Estimates, from a fitted model

Columns: ML-estimated Youngs modulus [gigapascals]; ML-estimated bulk modulus [GPa]
In5Cu6 is 97 85
Al0.7Cd0.3Ru is 227 188
Ho2Zr2O7 is 234 169
Pt0.7Rh0.3 is 234 271
Ti0.59Ta0.41C is 518 279
CSeTi2 is 264 172
Zr5Al1.17Si1.83 is 193 120
W2AlC is 293 262
Pt3C is 155 238
FeC2 (iron dicarbide) is 305 225
CaTb2Sb2O7 is 91 78
C4HfTaVZr is 447 258
Tm2Se2O7 is 99 90
TiZr4InN4 is 267 191
Zr0.1Ti0.9B2 is 558 248
Nd6MgAl7Fe2Si4 is 130 82
Ga2MoSi4 is 235 133
Dy6LiMn7Fe2Ge4 is 119 82
Fe0.92Ni0.08 is 185 148
TiNiAs is 190 151
Ti0.51W0.49C is 520 328
ScRbSe2 is 66 43.8
Mn(NiP)2 is 190 143
Ti0.54Ta0.165Cu0.055V0.24C is 446 259
Ti0.39W0.61C is 514 349
Mn3.89As0.11N0.95 is 216 145
Zr0.8Ti0.2C0.94 is 405 220
CaBa3Sn4S12 is 54 40.6
Hf4NbAg3O4F6 is 132 115
La2Zr2S7 is 90 76
Lu3Nb0.95Sn0.05O7 is 207 147
C2GeZr3 (P6_3/mmc) is 281 177